Estimates from a network trained on simulations for materials that may not exist:

ML-r²SCAN on a learned potential's paths predicts that migration of the Ir vacancy in LuIr<sub>7</sub> in #225 (path: the easiest) has a migration barrier E<sub>m</sub> of 2.5 eV.
ML-r²SCAN+rVV10 on a learned potential's paths gives Ta migration by the interstitial mechanism in RbTaW2Se6 in P-62m (charge: 2, path: the easiest) a migration barrier E<sub>m</sub> of 0.9 eV.
ML-r²SCAN on a learned potential's paths gives C migration by the vacancy mechanism in ZrWC2 in P63/mmc (path: the easiest) a migration barrier E<sub>m</sub> of 3.4 eV.
ML-r²SCAN+U on a learned potential's paths gives Mg migration by the vacancy mechanism in Mg7CdO8 in P4/mmm (charge: 2, path: the easiest) a migration barrier E<sub>m</sub> of 1.8 eV.
ML-r²SCAN+rVV10 on a learned potential's paths predicts that Cu migration by the vacancy mechanism in BaYCuTe3 in Cmcm (charge: 1, path: the easiest) has a migration barrier E<sub>m</sub> of 1.4 eV.
ML-r²SCAN on a learned potential's paths gives migration of the Si vacancy in Ti<sub>4</sub>SnSi<sub>7</sub> in #24 (path: the easiest) a migration barrier E<sub>m</sub> of 0.4 eV.
ML-r²SCAN on a learned potential's paths gives migration of the Ni vacancy in Mo<sub>2</sub>Ni<sub>3</sub>Pt<sub>3</sub> in #71 (path: the easiest) a migration barrier E<sub>m</sub> of 1.4 eV.
ML-r²SCAN+rVV10 on a learned potential's paths gives In diffusing interstitially in InGa<sub>7</sub>Sb<sub>8</sub> in #216 (ion charge: 3, path: the easiest) a migration barrier E<sub>m</sub> of 0.7 eV.
ML-r²SCAN on a learned potential's paths gives migration of the Mg vacancy in La<sub>6</sub>Mg<sub>23</sub>Se in #225 (path: the easiest) a migration barrier E<sub>m</sub> of 0.5 eV.
ML-r²SCAN on a learned potential's paths predicts that migration of the K vacancy in CsK<sub>2</sub>ScV<sub>2</sub>O<sub>8</sub> in #164 (ion charge: 3, path: the easiest) has a migration barrier E<sub>m</sub> of 1.0 eV.
ML-r²SCAN on a learned potential's paths gives migration of the Ca vacancy in CaTeO<sub>4</sub> in #88 (ion charge: 2, path: the easiest) a migration barrier E<sub>m</sub> of 2.0 eV.
ML-HSE06 on a learned potential's paths gives migration of the Ag vacancy in wurtz-stannite Ag<sub>2</sub>CdGeS<sub>4</sub> (ion charge: 1, path: the easiest) a migration barrier E<sub>m</sub> of 0.6 eV.
ML-r²SCAN+U on a learned potential's paths predicts that O diffusing interstitially in CrTa<sub>2</sub>O<sub>6</sub> in #23 (ion charge: -2, path: the easiest) has a migration barrier E<sub>m</sub> of 0.8 eV.
ML-r²SCAN on a learned potential's paths predicts that Al migration by the vacancy mechanism in AlGa3N4 in Cm (charge: 3, path: the easiest) has a migration barrier E<sub>m</sub> of 2.3 eV.
ML-r²SCAN on a learned potential's paths gives Cl migration by the interstitial mechanism in FeCl in Cmcm (path: the easiest) a migration barrier E<sub>m</sub> of 0.4 eV.
ML-r²SCAN+rVV10 on a learned potential's paths predicts that In migration by the interstitial mechanism in InTe2Au in C2 (charge: 2, path: the easiest) has a migration barrier E<sub>m</sub> of 0.6 eV.
ML-r²SCAN on a learned potential's paths predicts that migration of the O vacancy in AlP<sub>2</sub>O<sub>6</sub>F in #15 (ion charge: 1, path: the easiest) has a migration barrier E<sub>m</sub> of 0.9 eV.
ML-r²SCAN on a learned potential's paths predicts that migration of the Sc vacancy in Sc<sub>2</sub>TiB<sub>5</sub> in #63 (path: the easiest) has a migration barrier E<sub>m</sub> of 2.7 eV.
ML-r²SCAN on a learned potential's paths predicts that Ba migration by the vacancy mechanism in BaSi2O5 in Cmce (charge: 2, path: the easiest) has a migration barrier E<sub>m</sub> of 2.0 eV.
ML-r²SCAN on a learned potential's paths predicts that migration of the Li vacancy in LiB<sub>4</sub>O<sub>6</sub>F in #5 (ion charge: 1, path: the easiest) has a migration barrier E<sub>m</sub> of 0.9 eV.
ML-HSE06 on a learned potential's paths gives migration of the Ca vacancy in CaO in #225 (ion charge: 2, path: the easiest) a migration barrier E<sub>m</sub> of 2.0 eV.
ML-r²SCAN on a learned potential's paths predicts that N diffusing interstitially in Sr<sub>6</sub>P<sub>2</sub>N in #14 (path: the easiest) has a migration barrier E<sub>m</sub> of 0.9 eV.
ML-HSE06 on a learned potential's paths gives migration of the Hg vacancy in Na<sub>4</sub>HgTe<sub>2</sub> in #123 (ion charge: 2, path: the easiest) a migration barrier E<sub>m</sub> of 0.9 eV.
ML-HSE06 on a learned potential's paths gives migration of the S vacancy in BaSc<sub>2</sub>S<sub>4</sub> in #63 (ion charge: -2, path: the easiest) a migration barrier E<sub>m</sub> of 1.1 eV.